Predictions of a model fitted to DFT for known or invented materials:

ML-r2SCAN predicts that Er2SnS5 (Imm2) (remark: 4f levels left out) has an estimated band gap of 1.76 eV.